Estimates from a network trained on simulations for possibly hypothetical materials (not calculations):

ML-r2SCAN predicts that the (110) surface of ZrAl2Si (space group I-4m2) has a γ_surf of 1.52 J m-2.

ML-r2SCAN predicts that the (001) Sr2In3Sn2Pt surface (space group P4) has a γ_surf of 0.60 J m-2.

ML-r2SCAN+U gives the (331) surface of Yb2ScNbO6 (space group Fm-3m) a γ_surf of 1.42 J m-2.

ML-r2SCAN gives the (101) surface of WRu (space group P4/mmm) a γ_surf of 2.72 J m-2.

ML-r2SCAN+rVV10 predicts that the (010) Ba2SnS5 surface (space group Pmc21) has a γ_surf of 0.50 J m-2.

ML-r2SCAN predicts that the (331) LiAuAl6 surface (space group Fm-3m) has a γ_surf of 0.87 J m-2.

ML-r2SCAN+U gives the (11-1) Mn16ZrGe15O48 surface (space group P1) a γ_surf of 0.97 J m-2.

ML-r2SCAN gives the (20-21) Sc6TiS8 surface (space group P-31m) a γ_surf of 0.77 J m-2.

ML-r2SCAN+rVV10 gives the (001) Cs8Ga4Se7SI4 surface (space group I-4m2) a γ_surf of 0.23 J m-2.

ML-r2SCAN gives the (103) Zr4Co surface (space group I4/mmm) a γ_surf of 1.79 J m-2.

ML-r2SCAN+rVV10 gives the (001) surface of YScOSe2 (space group P4/nmm) a γ_surf of 0.40 J m-2.

ML-r2SCAN gives the (110) TlCu7S4 surface (space group P4/n) a γ_surf of 0.30 J m-2.